Estimates for ideal, clean interfaces

ML-predicted r²SCAN+rVV10 predicts that cubic Ir (100) grown on perovskite NdScO3 (001) (remark: this method failed a lab check: work of separation) has a work of separation of 2.23 J/m².